Surrogate-model predictions

ML-DFT-HSE06 predicts that a Zr(C)-P(C) pair in C (No. 227) (remark: shallow levels aren't counted) has a (+/0) donor level above the valence band of 4.33 eV. ML-estimated DFT-HSE06 gives a Be(i)-Si(O) pair in monoclinic HfO2 (No. 14) (remark: shallow levels aren't counted) a (8+/6+) transition level above the valence band of 1.61 eV.